Approximate values: calculated results with some random noise added.

Density functional theory with approximate DFT-HSE06 puts the pairing energy (energy cost of separating the pair) for Ge(Al)^• + O(N)^• → (Ge(Al)-O(N))^•• for a defect pair of substitutional Ge on the Al site and substitutional O on the N site (Ge(Al)–O(N)) in aluminum nitride AlN at -1.3 eV.
Property: pairing energy (energy cost of separating the pair) for neutral defects; system: a defect pair of Al at a substitutional site and Cu at an interstitial site (Al(Si)–Cu(i)) in Si; approximate DFT-HSE06 value: 1.89 eV.
Result for a Σ13(510) Rh grain boundary with B at interstitial site 3 and B substituted at the tight site, approximate r²SCAN (Ansatz, on a learned potential's structure, coarse mesh) level, segregation energy per defect: -0.66 eV.
The approximate PBE0 number for the pairing energy (energy cost of separating the pair) for Sr(Hf)^• + Sr(Hf)^• → (Sr(Hf)-Sr(Hf))^•• of a defect pair of substitutional Sr on the Hf site and substitutional Sr on the Hf site (Sr(Hf)–Sr(Hf)) in ferroelectric orthorhombic HfO2 (remark: the host may rearrange around Sr_Hf–Sr_Hf(+2); the host may rearrange around Sr_Hf(+1)) is 0.1 eV.
The approximate dielectric-dependent hybrid + SOC number for the barrier height for electrons going from Ba0.5Pb0.5Hf0.5Ge0.5O3 to SrZrO3 of a Ba0.5Pb0.5Hf0.5Ge0.5O3/SrZrO3 heterostructure, strained to SrZrO3 (001) (remark: this method failed a lab check: barrier for electrons) is 0.5 eV.
Going by approximate DFT-HSE06, the ε(0/1−) − Ev for Ga on Sb's site next to a vacancy of Sb in zinc-blende GaSb (F-43m) (remark: Ga_Sb–v_Sb(0) may not be converged; Ga_Sb–v_Sb can rearrange into a lower defect) should be about 0.12 eV.
Property: segregation energy E_seg from the In0.5Ga0.5As interior; system: B substituting for Al, Ga or In at the In0.5Al0.5As/In0.5Ga0.5As(001) interface (sheet concentration of 0.72×10¹⁴ atoms/cm²); approximate DFT-r2SCAN value: 0.1 eV.
